Estimates from a network trained on simulations for known or invented materials (not calculations)

formula & functional & remark & electron barrier from the first layer into the second [eV] \\
\hline
CaZrO3/AgNbO3 on SmScO3(001) & an ML model of a dielectric-dependent hybrid + SOC & this method failed a lab check & -2.67 \\
CaZrO3/YLuO3 on CaTiO3(001) & an ML model of a dielectric-dependent hybrid + SOC & this method failed a lab check & 1.21 \\